formula & symmetry & system & method & remark & result \\
\hline
NaInSe$_{2}$ (10$\bar{1}$4)/tetragonal HfO$_{2}$ (100) interface & - & - & ML-r2SCAN+rVV10 with HSE06 band edges & - & valence offset (film less substrate) 2.04 eV \\
ZrGeTe5Pb6Se4 & P-3m1 & - & ML-r2SCAN+rVV10, without spin-orbit coupling, averaged at 300 K, over all directions & - & mean hole mass 0.182 mₑ \\
PbSe (100)/CuGaSe$_{2}$ (110) interface & - & - & ML-r2SCAN+rVV10 with HSE06 band edges & - & valence offset (film less substrate) 0.20 eV \\
C$_{5}$H$_{16}$F$_{2}$MgO$_{9}$P$_{2}$ & P$\bar{1}$ & (001) surface plane, from the bulk band edges & ML-DFT-HSE06 & - & ionization potential 7.63 eV \\
scandium arsenide (ScAs) & Pm$\bar{3}$m & (100) surface plane & ML-r2SCAN+rVV10 & - & work function 4.85 eV \\
1L SnS contacted by TaS$_{2}$ & - & - & ML-r2SCAN+rVV10 with HSE06 band edges & this method failed a lab check & electron barrier 1.91 eV \\
Sr2Cd2FeOsO8 & P-1 & - & ML-r2SCAN+U & - & formation energy -1.96 eV per atom \\
I4/m Hf5Te4(100) on Ima2 Ca2Al2O5(010) & - & - & ML-r2SCAN+rVV10 & this method failed a lab check & work of separation 0.94 J/m² \\
Be$_{4}$VCo$_{6}$Sb & R3m & (0001) surface plane & ML-DFT-r2SCAN & - & surface energy 1.89 J/m² \\
Au$_{7}$Sn$_{2}$Ge$_{2}$ & C2/m & - & ML-DFT-r2SCAN & - & plasma frequency 5.03 eV \\
Sc$_{2}$GeTeS$_{3}$ & Cm & - & ML-r2SCAN+rVV10 & - & hole mass 0.47 m_e \\
a-Fe$_{53}$P$_{27}$Zr$_{20}$ & - & - & ML-DFT-r2SCAN & a learned potential made the glass & formation energy -0.45 eV/atom \\
La$_{2}$OCl$_{4}$ & P2$_{1}$/m & (10$\bar{1}$) surface plane, from the bulk band edges & ML-r2SCAN+U & - & ionization potential 7.62 eV \\
Hf$_{2}$TaMn$_{3}$ & P$\bar{3}$m1 & - & ML-DFT-PBEsol & - & bulk modulus 209 GPa \\
Rb$_{3}$Ag$_{2}$AuBi$_{4}$Cr$_{2}$O$_{12}$ & P$\bar{1}$ & (101) surface plane & ML-DFT-r2SCAN & - & ionization potential 3.55 eV \\
ZnGe3ON4 & C2/m & (001) surface & ML-DFT-r2SCAN & - & ionization potential 6.10 eV \\
Sr$_{2}$Sn$_{3}$O$_{8}$ & Pbca & - & ML-r2SCAN0 & - & estimated band gap 5.18 eV \\
SrCu2Te3PdPt2O18 & P-31c & at 300 K & ML-DFT-r2SCAN & - & isotopically pure lattice thermal conductivity 6.9 W/(m K) \\
HgAl2Sb2O7 & R32 & (01-12) surface, from the bulk band edges & ML-DFT-r2SCAN & - & ionization potential 6.67 eV \\
amorphous La39Zr32Hf29 oxynitride with 25% N & - & - & ML-r2SCAN+rVV10 & a learned potential made the glass & Young's modulus 110 GPa \\
Ge$_{2}$TeSe & P2$_{1}$/m & (Ge_Te + Te_Ge) defect complex, charge: 0 & ML-DFT-r2SCAN & - & energy to exchange two nearby atoms 1.46 eV \\
AlGaN$_{2}$ (10$\bar{1}$0) contacted by NbIr & - & - & ML-r2SCAN with HSE06 band edges & this method failed a lab check & electron barrier 1.79 eV \\
MgZn$_{3}$Te$_{4}$ & I$\bar{4}$2m & H$_\text{i}$ & an ML model of the study of a defect (r2SCAN, against HSE06's band edges) & further charges may be stable & defect's formation energy in mid-gap, under the growth that favours it 2.01 eV \\
KSi2P3 & C2/c & B on Si's site & an ML model of the study of a defect (r2SCAN, against HSE06's band edges) & further charges may be stable & defect's formation energy in mid-gap, under the growth that favours it 1.28 eV \\
Zr$_{0.9}$Al$_{0.1}$O$_{1.95}$ on top of Ge & - & - & ML-r2SCAN with hybrid band edges & a learned potential made the glass; this method failed a lab check & electron barrier 2.20 eV \\
BaLa$_{2}$IrO$_{6}$ & P2$_{1}$/m & - & ML-PBEsol+U & - & static dielectric constant 28.5 \\
Th$_{3}$HgC & Pm$\bar{3}$m & - & ML-DFT-r2SCAN & - & shear modulus 47.2 GPa \\
BaCaZrSnO$_{6}$ & F$\bar{4}$3m & (111) surface plane & ML-r2SCAN+rVV10 & - & surface energy 1.78 J/m² \\
amorphous Sc68Sb32 oxide & - & - & ML-DFT-r2SCAN & a learned potential made the glass & formation energy -2.89 eV/atom \\
Na$_{5}$Ta$_{2}$Ni$_{2}$SO$_{8}$ & P$\bar{1}$ & - & ML-DFT-r2SCAN & - & mean linear thermal expansion at 300 K 15.0 ppm/K \\
Pm-3m YPt3(111) on Pn-3m Ag2O(100) & - & - & ML-r2SCAN+rVV10 & this method failed a lab check & work of separation 2.88 J/m² \\
junction between BaTiO$_{3}$ and Ba$_{0.5}$Ca$_{0.5}$Sn$_{0.75}$Ge$_{0.25}$O$_{3}$, (001) orientation, at the in-plane lattice constant of PrScO$_{3}$ & - & - & an ML model of a dielectric-dependent hybrid + spin-orbit coupling & this method failed a lab check & hole barrier from the first layer into the second 0.81 eV \\